Q: What does ML-r2SCAN+rVV10 give for amorphous Ga42Hf34Al24 oxide (remark: a learned potential made the glass)?
A: The density is 6.43 g/cm³.

Q: What does ML-r2SCAN meta-GGA give for the (111) surface of Li4SnS4 in I-42m?
A: The surface energy is 0.41 J/m2.

Task: estimate the ML-r2SCAN+rVV10 result for Ge3Li2Mg in Cmcm.
Answer: formation energy -0.21 eV/atom

Task: estimate the ML-r2SCAN+rVV10 result for I41/amd ZrSiO4(110) on Pnma Mg2SiO4(100) (remark: this method failed a lab check).
Answer: work of separation 0.80 J/m²

Task: estimate the ML-r2SCAN+rVV10 result for the InTeI homobilayer (remark: this method failed a lab check).
Answer: work of separation 0.197 J/m²

Q: What does ML-r2SCAN meta-GGA give for Ag2MgO3SSi in Cm?
A: The static dielectric constant is 9.3.

Task: estimate the ML-r2SCAN meta-GGA result for Y3NiRu2 in P4/mmm.
Answer: plasma frequency 4.99 eV

Task: estimate the ML-r2SCAN+rVV10 result for Pm-3m ScAl3(111) on I4/mmm Ba2SnO4(001) (remark: this method failed a lab check).
Answer: work of separation 0.88 J/m²

Task: estimate the ML-r2SCAN meta-GGA result for AgAsHg2O4 in Pbam.
Answer: hole mass 0.82 m_e

Task: estimate the ML-r2SCAN meta-GGA result for the bismuth–scandium anti-site defect pair in monoclinic perovskite BiO3Sc (charge: 0).
Answer: energy to exchange two nearby atoms 1.94 eV

Q: What does ML-r2SCAN meta-GGA give for an amorphous SiO2/HfO2 stack with an oxide layer whose cations are 50% scandium and 50% tantalum (remark: a learned potential made the glass; this method failed a lab check; the HfO2 is largely crystalline)?
A: The threshold shift is -0.094 V.

Task: estimate the ML-r2SCAN+rVV10 result for Bi3SbTe6 in R-3m.
Answer: mean lattice thermal conductivity with one isotope of each element at 300 K by the Boltzmann equation in r2SCAN 1.28 W/(m K)

Q: What does ML-r2SCAN meta-GGA give for ordered Cs2Sr0.75Ca0.25P2O6 in Cm?
A: The hole mass is 4.3 m_e.

Task: estimate the ML-r2SCAN+rVV10 result for K7NbP4 in Pmn21.
Answer: formation energy -0.62 eV/atom

Q: What does ML-HSE06+SOC give for InAs/Ga0.9375Al0.0625Sb on a (110) GaSb substrate (remark: this method failed a lab check)?
A: The hole barrier from the first layer into the second is -0.58 eV.

Q: What does ML-r2SCAN meta-GGA give for Fe7Zr3 in C2/m?
A: The predicted band gap is 0.00 eV.

Q: What does ML-r2SCAN meta-GGA give for Co and Ce on each other's sites in Ce3CoC4 in P-1 (charge: 0)?
A: The energy to exchange two nearby atoms is 4.85 eV.

Task: estimate the ML-r2SCAN meta-GGA result for a neutral Pt vacancy in MnPt in P4/mmm (Pt-rich).
Answer: formation energy 2.61 eV

Task: estimate the ML-r2SCAN with HSE06's shift result for glassy SnWGaOx (Sn:W:Ga = 60:23:17) (remark: a learned potential made the glass; this method failed a lab check).
Answer: predicted Tauc gap 3.46 eV

Task: estimate the ML-r2SCAN meta-GGA result for the (201) facet of Mg2ScZr4 in Cmmm.
Answer: work function 3.73 eV

Q: What does ML-r2SCAN+U give for ordered Hf0.5Ti0.5NiAg2O4 in P21 (at a temperature of 300 K)?
A: The isotopically pure lattice thermal conductivity is 4.0 W/(m K).

Task: estimate the ML-r2SCAN meta-GGA result for TiAl3 on an InAs(110) substrate.
Answer: interface energy 0.99 J/m²

Task: estimate the ML-r2SCAN+rVV10 result for the (210) surface of Ga4N3As in P-43m (from the bulk band edges).
Answer: ionization energy 5.20 eV

Q: What does an ML model of the study of a defect (r2SCAN+rVV10, against HSE06's band edges) give for the point defect H_i in Cu2HgSe3SnTe in Cm (remark: further charges may be stable)?
A: The defect's formation energy in mid-gap, under the growth that favours it is 1.31 eV.

Q: What does ML-r2SCAN meta-GGA give for glassy Sr–Zn–Te–Se (72 at.% Sr, 8 at.% Zn, 14 at.% Te and 6 at.% Se) (remark: a learned potential made the glass)?
A: The static dielectric constant is 14.7.

Task: estimate the ML-r2SCAN on a learned potential's paths result for Be vacancy diffusion in BeSe in F-43m (ion charge: 2, path: the easiest).
Answer: migration barrier 1.67 eV

Task: estimate the ML-r2SCAN meta-GGA result for the Zn impurity in Pt at T = 500 K.
Answer: free energy of segregation to grain boundaries 0.01 eV

Q: What does ML-r2SCAN+rVV10 give for the (001) facet of PdRb2S4W in Fddd (from the bulk band edges)?
A: The ionization energy is 4.06 eV.

Task: estimate the ML-r2SCAN+rVV10, quasi-harmonic to first order result for WAlP2S in P-3m1.
Answer: mean linear thermal expansion at 300 K by r2SCAN 6.8 10⁻⁶/K

Q: What does ML-r2SCAN+rVV10 with HSE06 band edges give for an I4/mcm Fe2B(001)/R-3 CaPtF6(11-20) stack (remark: this method failed a lab check)?
A: The electron barrier is 1.22 eV.

Q: What does an ML model of a dielectric-dependent hybrid+SOC give for PbHfO3/LaSc0.75In0.25O3 on SrSnO3(001) (remark: this method failed a lab check)?
A: The hole barrier from the first layer into the second is 0.85 eV.

Q: What does ML-r2SCAN+rVV10 give for AlF3H3N in Aem2?
A: The mean electron effective mass is 0.55 m_e.